Estimated by a model fitted to DFT

Q: What does ML-HSE06 give for In at a site normally held by Hf next to one Cu atom in place of a host Hf atom in monoclinic HfO2?
A: The pair binding energy at total charge +1 is 0.8 eV.